Surrogate-model predictions

estimated HSE06 predicts that the chromium interstitial adjacent to oxygen-site selenium in monoclinic hafnium(IV) oxide (remark: shallow levels aren't counted) has a transition level ε(8+/6+) measured from the VBM of 0.44 eV.